Neural-network predictions for real and hypothetical materials:

compound & symmetry & system & theory & result \\
\hline
tetragonal LaZr$_2$Zn$_4$ & I4/mmm, No. 139 & - & ML-DFT (r2SCAN) & ω$_p$ 3.41 eV \\
hexagonal Ti$_2$SiN & P6$_3$/mmc, No. 194 & (10$\bar{1}$0) surface plane & ML-DFT (r2SCAN) & E$_{vac}$ − E$_F$ 3.59 eV \\